Predictions of a model fitted to DFT for known or invented materials.

We ran ML-r²SCAN on a (211) slab of Pt24NbHf7 (space group I4/mmm) and found that its work function is 4.68 eV. When a (10-13) slab of Sc2CaS3 (space group P-3m1) is calculated with ML-r²SCAN, the work function is 2.60 eV. When the (100) surface of La15GdO24 (space group C2) (from the bulk band edges) is calculated with ML-HSE, the ionization potential is 4.74 eV. When the (101) surface of RhCuGa2 (space group P21) is calculated with ML-r2SCAN+rVV10, the work function is 4.78 eV. We ran ML-r²SCAN on the amorphous SiO2/HfO2 interface modified by an oxide layer of 50 at.% Sm and 50 at.% Sr on a cation basis (remark: a learned potential made the glass; this method failed a lab check; the HfO2 is largely crystalline) and found that its threshold-voltage change (ΔVTH) is -0.892 V. When non-crystalline Ti–O–N (35.5 at.% Ti, 51.6 at.% O and 12.9 at.% N) is calculated with ML-r²SCAN (remark: a learned potential made the glass), the static k value is 35.0. We ran ML-r2SCAN+rVV10 on CH5SO3N2 (space group P-1) and found that its effective mass (holes) is 8.3 mₑ. When Br vacancy diffusion in MgBr2 (space group Pnma) (ion charge: -1, path: the easiest) is calculated with ML-r2SCAN+rVV10 on a learned potential's paths, the migration barrier is 0.58 eV. When Zn12Al18LaSr2 (space group I-42m) is calculated with ML-r²SCAN, the Drude plasma energy ħΩ_p is 3.93 eV. When the (001) surface of RbAuZn3 (space group I4mm) is calculated with ML-r²SCAN, the γ_surf is 0.38 J/m2. When germanium/Al0.875Ga0.125As0.5P0.5, coherently strained to (001)-oriented GaAs0.5Sb0.5 is calculated with ML-HSE06 + spin-orbit coupling (remark: this method failed a lab check), the VBO (Ge − Al0.875Ga0.125As0.5P0.5) is 1.15 eV. When the F impurity in Ag at T = 600 K is calculated with ML-r²SCAN, the grain-boundary segregation free energy ΔG_seg is -0.61 eV. We ran ML-r²SCAN on Sm2Th3Ni3H15Pt2 (space group Fm-3m) and found that its elastic shear modulus is 48.5 GPa. When an α-W(110) contact on tetragonal KInTe2(100) is calculated with ML-r2SCAN+rVV10 with HSE06 band edges (remark: this method failed a lab check), the n-type barrier height is 0.25 eV. When a-Sc0.7Mg0.3O0.82N0.35/3C-SiC is calculated with ML-r2SCAN with hybrid band edges (remark: a learned potential made the glass; this method failed a lab check), the ΔEc (barrier for electrons) is 1.97 eV. When Ga3Ru on top of a-ZrO2 is calculated with ML-r²SCAN (remark: a learned potential made the glass), the W_sep (unrelaxed) is 0.94 J/m2.